# Machine-learning estimates (not simulated directly)

[ML-r2SCAN+rVV10] Ba2YMgMn2Se6 (space group I41/a): hole mass (along c) = 2.30 m_e